Estimates, from a fitted model

For each compound: ML-estimated atomic volume [Å³]; ML-estimated highest phonon frequency [cm-1]; ML-estimated enthalpy of formation ΔH_f [eV/atom]; ML-estimated thermal conductivity [W/(cm K)]; ML-estimated bulk modulus [gigapascals]
Fe₂Cu₂Si₄O₁₃: 11.0, 1074, -2.3, 0.0485, 103
Hf4H8SeI2: 13.9, 1517, -0.67, 0.094, 56
Al3Sb2H14Cl3O15: 11.0, 3381, -1.6, 0.0217, 32.5
GaH₅Br₃NO₅: 15.0, 3505, -0.75, 0.0108, 13.9
Ca2Hf6Pd (P-62m): 24, 201, -0.19, 0.105, 74
Pd₄In₈Sr₃: 24, 172, -0.64, 0.294, 64
Na₄Te₅As₂: 30, 228, -0.60, 0.0063, 18.1
Ge2P2H7S2I3: 21, 1963, -0.21, 0.0155, 11.2
Sr₂CaB₂S₆: 22, 892, -1.6, 0.0129, 41.1
SnTe2Cl12: 30, 385, -0.79, 0.0061, 11.0
monoclinic LaTe₈Cl₆ (C2/c): 32, 255, -0.9, 0.0072, 24.7
K2TcBr6: 31, 255, -1.3, 0.0070, 15.8
ErKS₂O₈: 13.5, 1217, -2.4, 0.0226, 45.0
Ti₂FeKO₆: 12.5, 827, -2.7, 0.0340, 117
F₁₂In₂Mg₃: 12.7, 611, -3.3, 0.051, 70
Cu₂SnAs₂S₆: 21, 392, -0.32, 0.0107, 35.1
CdF3KO3P: 14.4, 1085, -2.6, 0.0150, 39.2
Bi₂Co: 23, 199, 0.08, 0.0182, 78
DyVH₂O₂: 9.9, 1566, -2.0, 0.0332, 120
BiLa₆Sb: 34, 131, -0.73, 0.0442, 41.9
Ba3EuRhO6: 16.3, 583, -2.7, 0.0169, 105
Cs₀.₂₅Ag₀.₇₅PH₂O₄: 12.4, 2661, -1.7, 0.0084, 30.8
Ba₃N₁₀ScSi₄V: 13.5, 1023, -1.4, 0.0366, 139
GaSr₃S₄Cl: 25, 396, -2.1, 0.0119, 46.9
La₁.₄₂Sr₀.₂Ta₁.₈Mo₀.₅₈O₆: 13.3, 767, -3.1, 0.0209, 168
IrKNO₃F₄: 14.3, 1407, -1.3, 0.0110, 22.4
Rb₂SClF₅: 20, 656, -2.1, 0.0075, 13.4
orthorhombic W₄Tm₄O₁₁ (Pbam): 12.4, 664, -2.8, 0.0402, 179
O₈H₁₆Au₂Mn₈Pt: 10.1, 2000, -0.9, 0.0223, 62
TbGe₂Ru₃: 16.3, 307, -0.52, 0.106, 177
Sr₅Si₂N₆: 16.6, 920, -1.2, 0.0221, 89
CoH₈N₄Cl₂: 9.9, 3208, -0.33, 0.0197, 22.4